Estimated by a model fitted to DFT

[ML-predicted HSE06] 2H-MoS2 (P63/mmc), Al on Mo's site next to a vacancy of S: binding energy of the complex for neutral pair from neutral constituents (positive means attraction) = 0.59 eV
[ML-estimated HSE06] wurtzite AlN (P6_3mc, #186), pair made of a substitutional Ca impurity at the Al site and a substitutional Mn impurity at the Al site: binding energy of the complex for (Ca_Al–Mn_Al)¹⁺ from Ca_Al⁰ + Mn_Al¹⁺ (positive means attraction) = 0.98 eV
[ML-HSE06] Si-I, pair made of substitutional Al and an interstitial Be atom: binding energy of the complex for Fermi energy at mid-gap (positive means attraction) = 1.22 eV
[ML-predicted HSE06] zinc-blende GaAs (F-43m), Ni on Ga's site next to P on Ga's site: binding energy of the complex for Fermi energy at the conduction band edge (positive means attraction) = 0.15 eV
[surrogate HSE06] m-ZrO2, pair made of a substitutional Ag impurity at the Zr site and a substitutional Si impurity at the Zr site: binding energy of the complex for (Ag_Zr–Si_Zr)¹⁻ from Ag_Zr¹⁻ + Si_Zr⁰ (positive means attraction) = 1.04 eV
[ML-HSE06] InGaZnO4 (P2/m), Ti on Ga's site next to a vacancy of Ga, an ordered alloy: binding energy of the complex for (Ti_Ga–V_Ga)¹⁻ from Ti_Ga¹⁺ + V_Ga²⁻ (positive means attraction) = 1.26 eV
[ML-estimated HSE06] hexagonal GaN, pair made of a substitutional Cu impurity at the Ga site and a substitutional Zn impurity at the Ga site: binding energy of the complex for (Cu_Ga–Zn_Ga)¹⁺ from Cu_Ga⁰ + Zn_Ga⁰ + h⁺ (positive means attraction) = 0.45 eV
[ML-HSE06] θ-Al2O3, pair made of a substitutional Mo impurity at the Al site and a substitutional Sn impurity at the Al site: binding energy of the complex for (Mo_Al–Sn_Al)³⁺ from Mo_Al²⁺ + Sn_Al¹⁺ (positive means attraction) = -0.95 eV
[estimated HSE06] BN (F-43m), F on N's site next to F on N's site: binding energy of the complex for (F_N–F_N)¹⁺ from F_N⁰ + F_N¹⁺ (positive means attraction) = 1.52 eV
[estimated HSE06] argutite (GeO2), pair made of a substitutional Ni impurity at the Ge site and a substitutional Sb impurity at the Ge site: binding energy of the complex for neutral pair from neutral constituents (positive means attraction) = 2.96 eV
[estimated HSE06] monoclinic HfO2 (P21/c), In on Hf's site next to interstitial N: binding energy of the complex for neutral pair from neutral constituents (positive means attraction) = 2.53 eV
[surrogate HSE06] bixbyite In2O3, pair made of a substitutional P impurity at the O site and an interstitial Cr atom: binding energy of the complex for Fermi level at the host's own trapped hole's level (positive means attraction) = -3.75 eV
[ML-predicted HSE06] 2H-WS2 (P63/mmc), Ag on W's site next to Se on S's site: binding energy of the complex for Fermi energy at the conduction band edge (positive means attraction) = -0.12 eV
[surrogate HSE06] cubic BAs, pair made of a substitutional In impurity at the B site and a substitutional Sb impurity at the B site: binding energy of the complex for neutral pair from neutral constituents (positive means attraction) = -0.18 eV
[ML-HSE06] alpha-quartz SiO2 (P3_221, #154), pair made of an interstitial Cr atom and an interstitial Cu atom: binding energy of the complex for (Cr_i–Cu_i)⁰ from Cr_i⁰ + Cu_i⁰ (positive means attraction) = 1.91 eV
[ML-estimated HSE06] HfZrO4 (Pc), Ca on Hf's site next to interstitial O, an ordered alloy: binding energy of the complex for neutral pair from neutral constituents (positive means attraction) = 1.46 eV